Formula; Space group; Theory; Estimated band gap [eV]
NaTl3Np2Se6; C2/m; ML-r²SCAN+rVV10; 0.63